Approximate values: calculated results with some random noise added.

Result for ScNiSb (110)/Y$_3$TaO$_7$ (100), approximate r2SCAN+rVV10 with HSE06 band edges level, valence band step from the substrate to the film: 3.80 eV.
The approximate r2SCAN+rVV10 with HSE06 band edges number for the valence band step from the substrate to the film of Cu$_2$ZnGeTe$_4$ (100)/CaPtO$_3$ (011) is 1.6 eV.
The short answer is that the approximate r2SCAN+rVV10 with HSE06 band edges valence band step from the substrate to the film for NaScO$_2$ (0001)/SrCN$_2$ (01$\bar{1}$2) is about -0.5 eV.
Within the approximate r2SCAN+rVV10 with HSE06 band edges approximation, the valence band step from the substrate to the film for KH (100)/TiO$_2$ (100) [P4$_2$/mnm] takes the value 2.1 eV.
The approximate r2SCAN+rVV10 with HSE06 band edges result for the valence band step from the substrate to the film of MnSe (100)/CdP$_2$ (100) is 0.5 eV.
